Estimated by a model fitted to DFT

Within surrogate r²SCAN+rVV10, pyrite-type CuS2(100) on body-centered tetragonal In(001) is found to have an ideal work of separation (W_sep) of 0.87 J/m². C40 TaGe2(10-11) on WC-type MoP(10-11) was studied in surrogate r²SCAN+rVV10, where its ideal work of separation (W_sep) equals 2.96 J/m². Within surrogate r²SCAN+rVV10, trigonal Ti3O(10-10) on orthorhombic BeSiN2(010) (remark: this method failed a lab check: work of separation) is found to have an ideal work of separation (W_sep) of 3.8 J/m². Within surrogate r²SCAN+rVV10, tetragonal Ta3B2(110) on hexagonal Zr5Si3(10-10) is found to have an ideal work of separation (W_sep) of 4.99 J/m². Within surrogate r²SCAN+rVV10, trigonal Ti2O(10-10) on hexagonal WN(10-10) is found to have an ideal work of separation (W_sep) of 4.34 J/m². cubic Laves phase ScNi2(111) on orthorhombic PtGe2(110) was studied in surrogate r²SCAN+rVV10, where its ideal work of separation (W_sep) equals 3.21 J/m². tetragonal TaMoN(001) on tetragonal RuIn3(001) was studied in surrogate r²SCAN+rVV10 (remark: this method failed a lab check: work of separation), where its ideal work of separation (W_sep) equals 1.2 J/m². Cmcm NbB(001) on R-3m Ba3P2O8(0001) was studied in surrogate r²SCAN+rVV10 (remark: this method failed a lab check: work of separation), where its ideal work of separation (W_sep) equals 0.75 J/m².